Neural-network predictions for known or invented materials (not calculations):

## intermetallic Cr7Mg (Fm-3m, No. 225), interchange of one Mg atom and one Cr atom, charge: 0
ML-DFT (r2SCAN) results
close anti-site pair energy: 0.08 eV

## scandium iron carbide Sc4Fe2C (Fd-3m, No. 227), interchange of one Fe atom and one Sc atom, charge: 0
ML-DFT (r2SCAN) results
close anti-site pair energy: 2.08 eV

## La6P2Se3Te (C2/m, No. 12), interchange of one Te atom and one Se atom, charge: 0
ML-r2SCAN+rVV10 results
close anti-site pair energy: 0.04 eV

## HgZn4Si5As10 (I-4), Si and Hg on each other's sites, charge: 0
ML-r2SCAN+rVV10 results
close anti-site pair energy: 0.75 eV

## Ca47VSn16O16 (I4/mmm), V and Ca on each other's sites, charge: 0
ML-DFT (r2SCAN) results
close anti-site pair energy: 2.49 eV

## BN5Zr3 (P21/c, No. 14), interchange of one B atom and one Zr atom, charge: 0
ML-DFT (r2SCAN) results
close anti-site pair energy: 4.08 eV

## AgMg2AlS4 (I-42m), Ag and Mg on each other's sites, charge: 0
ML-r2SCAN+rVV10 results
close anti-site pair energy: 0.54 eV

## protactinium copper silicide PaCuSi (P-3m1, No. 164), interchange of one Pa atom and one Cu atom, charge: 0
ML-DFT (r2SCAN) results
close anti-site pair energy: 3.01 eV

## AsGe3KP2 (Pnma, No. 62), interchange of one As atom and one K atom, charge: 0
ML-r2SCAN+rVV10 results
close anti-site pair energy: 2.43 eV

## Ta3Sb (Pm-3n), Ta and Sb on each other's sites, charge: 0
ML-DFT (r2SCAN) results
close anti-site pair energy: 2.37 eV

## BaZnGa4O8 (Imm2), Ba and Zn on each other's sites, charge: 0
ML-DFT (r2SCAN) results
close anti-site pair energy: 3.36 eV

## strontium tin oxide SrSnO3 (Pnma, No. 62), interchange of one Sn atom and one Sr atom, charge: 0
ML-DFT (r2SCAN) results
close anti-site pair energy: 4.40 eV

## intermetallic Y2MgAl2 (Cmmm, No. 65), interchange of one Al atom and one Mg atom, charge: 0
ML-DFT (r2SCAN) results
close anti-site pair energy: 0.47 eV

## titanium iridium germanide TiIrGe (Pnma, No. 62), interchange of one Ge atom and one Ir atom, charge: 0
ML-DFT (r2SCAN) results
close anti-site pair energy: 2.03 eV

## intermetallic Sc3MnCo2 (Pmma, No. 51), interchange of one Co atom and one Sc atom, charge: 0
ML-DFT (r2SCAN) results
close anti-site pair energy: 1.98 eV

## Ge5S8Te2 (I-4, No. 82), interchange of one S atom and one Te atom, charge: 0
ML-r2SCAN+rVV10 results
close anti-site pair energy: 0.04 eV

## intermetallic Tb2Pd2Sn (P4/mbm, No. 127), interchange of one Sn atom and one Pd atom, charge: 0
ML-DFT (r2SCAN) results
close anti-site pair energy: 1.48 eV

## S3Sb4Se3 (P21/m, No. 11), interchange of one S atom and one Se atom, charge: 0
ML-r2SCAN+rVV10 results
close anti-site pair energy: -0.04 eV

## intermetallic SrAu4Sn (C2/m, No. 12), interchange of one Sn atom and one Sr atom, charge: 0
ML-DFT (r2SCAN) results
close anti-site pair energy: 0.79 eV

## Sr4ZnIn2 (R-3m), In and Zn on each other's sites, charge: 0
ML-DFT (r2SCAN) results
close anti-site pair energy: 0.05 eV

## FeSi (P6/mmm), Fe and Si on each other's sites, charge: 0
ML-DFT (r2SCAN) results
close anti-site pair energy: 2.72 eV

## S2SbZn (Pnma, No. 62), interchange of one Zn atom and one Sb atom, charge: 0
ML-r2SCAN+rVV10 results
close anti-site pair energy: 1.73 eV

## HSbSe2 (Pnma, No. 62), interchange of one H atom and one Se atom, charge: 0
ML-DFT (r2SCAN) results
close anti-site pair energy: 2.00 eV

## tantalum selenide Ta6Se (P-1, No. 2), interchange of one Se atom and one Ta atom, charge: 0
ML-DFT (r2SCAN) results
close anti-site pair energy: 2.17 eV

## scandium iridium indium silicide Sc2Ir5InSi2 (P4/mbm, No. 127), interchange of one Si atom and one Sc atom, charge: 0
ML-DFT (r2SCAN) results
close anti-site pair energy: 2.65 eV

## hafnium germanide HfGe2 (Pnma, No. 62), interchange of one Ge atom and one Hf atom, charge: 0
ML-DFT (r2SCAN) results
close anti-site pair energy: 3.29 eV

## zirconium copper silicide ZrCuSi (I4/mmm, No. 139), interchange of one Cu atom and one Zr atom, charge: 0
ML-DFT (r2SCAN) results
close anti-site pair energy: 3.52 eV

## LaRhAl6 (P4/mmm), Rh and Al on each other's sites, charge: 0
ML-DFT (r2SCAN) results
close anti-site pair energy: 1.12 eV

## intermetallic SrInAl (C2/m, No. 12), interchange of one Sr atom and one In atom, charge: 0
ML-DFT (r2SCAN) results
close anti-site pair energy: 2.07 eV

## Ba3RhN3 (P63/m), Rh and N on each other's sites, charge: 0
ML-DFT (r2SCAN) results
close anti-site pair energy: 2.21 eV

## Ga4Hg5Te4O3 (P63/mmc), Hg and O on each other's sites, charge: 0
ML-DFT (r2SCAN) results
close anti-site pair energy: 2.57 eV

## yttrium zirconium germanide Y2ZrGe2 (P4/mbm, No. 127), interchange of one Y atom and one Zr atom, charge: 0
ML-DFT (r2SCAN) results
close anti-site pair energy: 0.50 eV